Learned estimates of DFT results for materials that may not exist:

We ran ML-DFT-r2SCAN on GeO(SO4) in No. 15 and found that its DOS effective mass m*_DOS (holes) is 7.0 m_0. We ran ML-r2SCAN+U on Ra2CrSbO6 in No. 5 and found that its DOS effective mass m*_DOS (holes) is 7.2 m_0. We ran ML-DFT-r2SCAN on La2AlWN5 in No. 5 and found that its DOS effective mass m*_DOS (holes) is 2.56 m_0. We ran ML-r2SCAN+rVV10 on Sb2OSF2 in No. 26 and found that its DOS effective mass m*_DOS (holes) is 2.69 m_0. We ran ML-DFT-r2SCAN on AgAlCu2H8 in I422 and found that its DOS effective mass m*_DOS (holes) is 1.88 m_0. We ran ML-r2SCAN+U on Sr3ZnGe2O8 in No. 164 and found that its DOS effective mass m*_DOS (holes) is 7.2 m_0. We ran ML-DFT-r2SCAN on BaNb4O11 in No. 182 and found that its DOS effective mass m*_DOS (holes) is 5.3 m_0. When CoSnF4 in No. 2 is calculated with ML-r2SCAN+U, the DOS effective mass m*_DOS (holes) is 4.7 m_0. We ran ML-DFT-r2SCAN on La2(SO3)3 in No. 2 and found that its DOS effective mass m*_DOS (holes) is 7.3 m_0. When Li4Al3Si3O12I in P-43n is calculated with ML-DFT-r2SCAN, the DOS effective mass m*_DOS (holes) is 33.4 m_0. When Cs3GaH6 in No. 36 is calculated with ML-DFT-r2SCAN, the DOS effective mass m*_DOS (holes) is 3.14 m_0. When Cu2Cd3Br8 in C2/m is calculated with ML-r2SCAN+rVV10, the DOS effective mass m*_DOS (holes) is 6.8 m_0. When K2Rb3Te5 in No. 14 is calculated with ML-r2SCAN+rVV10, the DOS effective mass m*_DOS (holes) is 3.01 m_0. When Na2Np5ICl19 in No. 2 is calculated with ML-r2SCAN+rVV10, the DOS effective mass m*_DOS (holes) is 9.4 m_0. When V3Si2O8 in No. 64 is calculated with ML-r2SCAN+U, the DOS effective mass m*_DOS (holes) is 10.3 m_0. We ran ML-DFT-r2SCAN on Mn2BeSnO4 in No. 121 and found that its DOS effective mass m*_DOS (holes) is 3.73 m_0.